These calculated values have been blurred a little, so none is exact

monoclinic HfO2 (space group P21/c), Nb on Hf's site next to interstitial H | approximate hybrid DFT (HSE06) | E(2+/+) - E_VBM 4.16 eV